One useful number: CeIn intermetallic [Pm3̄m] has an ML-estimated lattice parameter of 4.053 Angstrom.